Machine-learning estimates, not calculations

At the estimated HSE06 hybrid DFT level, substitutional Ag on the Zr site adjacent to K in an interstitial position in monoclinic zirconia [P21/c] shows a binding energy of the complex (n-type limit, EF = Ec, positive = bound) of 1.22 eV. At the estimated HSE06 hybrid DFT level, substitutional Au on the Si site adjacent to substitutional Mg on the Si site in 4H-silicon carbide shows a binding energy of the complex ((Au_Si–Mg_Si)′′′ formed from Au_Si′ + Mg_Si′′, positive = bound) of -0.49 eV. According to ML-predicted HSE06 hybrid DFT, substitutional Lu on the Hf site adjacent to Mn in an interstitial position in hafnium oxide [Pca21] has a binding energy of the complex ((Lu_Hf–Mn_i)′′ formed from Lu_Hf′ + Mn_i′, positive = bound) of 0.04 eV. According to surrogate HSE06 hybrid DFT, substitutional B on the La site adjacent to a vacant La site in hexagonal lanthanum oxide [P-3m1] has a binding energy of the complex (neutral defects, positive = bound) of 0.68 eV.